Surrogate-model predictions for materials that may not exist (not calculations):

ML-r2SCAN run on Rh₃Te [P6₃cm] finished: bandwidth of hyperbolic dispersion = 0.000 eV
ML-r2SCAN run on ErNiSi [Pnma] finished: bandwidth of hyperbolic dispersion = 0.000 eV
ML-r2SCAN run on Hf₃Ti₃GeAs₂ [P6̄2m] finished: bandwidth of hyperbolic dispersion = 0.000 eV
ML-r²SCAN+U run on RaNdHf₂O₅ [P4/mmm] finished: bandwidth of hyperbolic dispersion = 0.173 eV
ML-r2SCAN run on ScZn8In2 [C2/m] finished: bandwidth of hyperbolic dispersion = 0.000 eV
ML-r2SCAN run on Ca₂PdSe₂ [Immm] finished: bandwidth of hyperbolic dispersion = 0.030 eV
ML-r2SCAN run on ZrPtGa [Amm2] finished: bandwidth of hyperbolic dispersion = 0.000 eV
ML-r²SCAN+rVV10 run on SiBi₂ [C2/m] finished: bandwidth of hyperbolic dispersion = 0.094 eV
ML-r2SCAN run on SrIrZnGe [R3m] finished: bandwidth of hyperbolic dispersion = 0.114 eV
ML-r2SCAN run on ZnGa₂Sn₄Pt₂₇Au₂ [Cmm2] finished: bandwidth of hyperbolic dispersion = 0.000 eV
ML-r2SCAN run on Zr₄Bi₂SbAs [P3m1] finished: bandwidth of hyperbolic dispersion = 0.000 eV
ML-r2SCAN run on Ta₂Ni₃Ir₃ [Pmmm] finished: bandwidth of hyperbolic dispersion = 0.000 eV
ML-r2SCAN run on ScCr₅Fe₄Ru₂ [P3̄m1] finished: bandwidth of hyperbolic dispersion = 0.000 eV
ML-r²SCAN+rVV10 run on Ba₆IrN [C2/m] finished: bandwidth of hyperbolic dispersion = 0.000 eV
ML-r2SCAN run on BiMg₄Ir [Pmma] finished: bandwidth of hyperbolic dispersion = 0.000 eV
ML-r2SCAN run on Y2RhTi [P21/m] finished: bandwidth of hyperbolic dispersion = 0.000 eV
ML-r2SCAN run on La4Ir5Pd15Pt4 [Cmcm] finished: bandwidth of hyperbolic dispersion = 0.000 eV
ML-r2SCAN run on LaRh2SbAs [P4/nmm] finished: bandwidth of hyperbolic dispersion = 0.000 eV
ML-r2SCAN run on Y₉Zr₃B₄Se₂S₆ [Immm] finished: bandwidth of hyperbolic dispersion = 0.001 eV
ML-r2SCAN run on YZrAg₂Ga₂ [P3m1] finished: bandwidth of hyperbolic dispersion = 0.000 eV
ML-r2SCAN run on Dy4Ga4Si8Ni [P4/mmm] finished: bandwidth of hyperbolic dispersion = 0.000 eV
ML-r2SCAN run on TaCr₃Ga₉B₃C₂ [P3m1] finished: bandwidth of hyperbolic dispersion = 0.003 eV
ML-r²SCAN+rVV10 run on Bi3Se4 [Cmmm] finished: bandwidth of hyperbolic dispersion = 0.047 eV
ML-r2SCAN run on Pt₃Nb₄Pd₄ [Immm] finished: bandwidth of hyperbolic dispersion = 0.000 eV